A fitted model's guesses (not calculations).

ML-r2SCAN+rVV10 predicts that a neutral Cl vacancy in LiZr6GaCl12 (space group C2/c) (Cl-rich) has an E_f of 4.42 eV.
ML-r2SCAN gives the point defect V(Ni)[0] in Sc₃Ni₂Zn₃ (space group No. 63) (nickel-rich environment) an E_f of 1.34 eV.
ML-r2SCAN predicts that the point defect V(Gd)[0] in Gd₂Rh (space group No. 139) (gadolinium-rich environment) has an E_f of 2.00 eV.
ML-r2SCAN+rVV10 gives the point defect V(O)[0] in K₆TaAs₃O (space group No. 198) (oxygen-rich environment) an E_f of 5.96 eV.
ML-r2SCAN+rVV10 gives the point defect V(Dy)[0] in K₄NdDy₃Te₈ (space group No. 166) (dysprosium-rich environment) an E_f of 7.45 eV.
ML-r2SCAN+U predicts that the point defect V(Ru)[0] in RuNbF₆ (space group No. 139) (ruthenium-rich environment) has an E_f of -0.48 eV.
ML-r2SCAN predicts that the point defect V(Sb)[0] in Ti₈HgSb₅N (space group No. 12) (antimony-rich environment) has an E_f of 2.67 eV.
ML-r2SCAN gives the point defect V(Pd)[0] in ZrPd₂Zn (space group No. 123) (palladium-rich environment) an E_f of 2.00 eV.